# Output of a DFT surrogate for possibly hypothetical materials

Q: What does ML-r2SCAN give for Au₄PdBaF₁₆ (F222, orthorhombic)?
A: The estimated band gap Eg is 1.55 eV.

Q: What does ML-r2SCAN give for ZnMg₂Se₂S (Cmc2₁, orthorhombic)?
A: The formation energy is -1.31 eV per atom.

Task: estimate the ML-r2SCAN result for Ni₄YP₂ (Cmme, orthorhombic).
Answer: formation energy -0.86 eV per atom

Task: estimate the ML-HSE06 result for (Ga₂O₃)₀.₄₂₂(La₂O₃)₀.₃₀₂(TiO₂)₀.₂₇₆ glass (remark: a learned potential made the glass).
Answer: estimated electronic band gap taking tail states into account 4.72 eV